Ni3LaGe2(13-1) surface in C2/m, no. 12 was studied in ML-RPBE, where its Ead of H using RPBE equals -0.53 eV.